# ML estimates for materials that may not exist (not first-principles results)

Crystal; Symmetry; Functional; Atomization energy per atom [eV per atom]
Ba5Sr2Au2; P-3m1; ML-DFT (r2SCAN); 2.64
K3YGe12As20; Amm2; ML-r2SCAN+rVV10; 3.46
BaRh2Al9; R-3; ML-DFT (r2SCAN); 4.37
CrTlSbF; P4/nmm; ML-r2SCAN+rVV10; 3.35